Estimates for ideal, clean interfaces

Re(0001) on SrO-ended SrTiO3(001) (cubic perovskite structure) by ML-r2SCAN+rVV10 (remark: this method failed a lab check: a work of adhesion's change between two substrates) → work of separation 0.82 J/m²